Hg0.3125Zn0.4375Mg0.25S/Al0.75Ga0.25P0.6875Sb0.3125 on InP(001) / ML-HSE06 + SOC (remark: this method failed a lab check) / conduction band offset ΔE_c (positive if lower in Hg₀.₃₁₂₅Zn₀.₄₃₇₅Mg₀.₂₅S) 0.47 eV
In₀.₅Al₀.₃₁₂₅Ga₀.₁₈₇₅Sb/Hg₀.₆₈₇₅Cd₀.₃₁₂₅Se₀.₁₈₇₅Te₀.₈₁₂₅ heterojunction (substrate: CdS₀.₁₈₇₅Te₀.₈₁₂₅(110)) / ML-HSE06 + SOC (remark: this method failed a lab check) / conduction band offset ΔE_c (positive if lower in In₀.₅Al₀.₃₁₂₅Ga₀.₁₈₇₅Sb) -0.75 eV
Al₀.₀₆₂₅Ga₀.₉₃₇₅As₀.₅₆₂₅Sb₀.₄₃₇₅/In₀.₃₁₂₅Ga₀.₆₈₇₅As₀.₆₈₇₅Sb₀.₃₁₂₅ heterojunction (substrate: InP(001)) / ML-HSE06 + SOC (remark: this method failed a lab check) / conduction band offset ΔE_c (positive if lower in Al₀.₀₆₂₅Ga₀.₉₃₇₅As₀.₅₆₂₅Sb₀.₄₃₇₅) -0.29 eV
In₀.₀₆₂₅Ga₀.₉₃₇₅As₀.₆₂₅P₀.₃₇₅/In₀.₃₇₅Al₀.₆₂₅P heterojunction (substrate: GaP(001)) / ML-HSE06 + SOC (remark: this method failed a lab check) / conduction band offset ΔE_c (positive if lower in In₀.₀₆₂₅Ga₀.₉₃₇₅As₀.₆₂₅P₀.₃₇₅) -0.42 eV
Hg0.4375Cd0.5625S0.0625Se0.9375/ZnTe on Al0.75Ga0.25Sb(001) / ML-HSE06 + SOC (remark: this method failed a lab check) / conduction band offset ΔE_c (positive if lower in Hg₀.₄₃₇₅Cd₀.₅₆₂₅S₀.₀₆₂₅Se₀.₉₃₇₅) 1.72 eV
ZnS/GaAs0.1875P0.8125 on GaP(001) / ML-HSE06 + SOC (remark: this method failed a lab check) / conduction band offset ΔE_c (positive if lower in ZnS) 0.00 eV
GaAs₀.₆₈₇₅Sb₀.₃₁₂₅/AlP₀.₆₈₇₅Sb₀.₃₁₂₅ heterojunction (substrate: AlAs(001)) / ML-HSE06 + SOC (remark: this method failed a lab check) / conduction band offset ΔE_c (positive if lower in GaAs₀.₆₈₇₅Sb₀.₃₁₂₅) -0.14 eV
In₀.₈₁₂₅Al₀.₁₈₇₅P/In₀.₇₅Al₀.₂₅As₀.₇₅Sb₀.₂₅ heterojunction (substrate: InP(110)) / ML-HSE06 + SOC (remark: this method failed a lab check) / conduction band offset ΔE_c (positive if lower in In₀.₈₁₂₅Al₀.₁₈₇₅P) -0.16 eV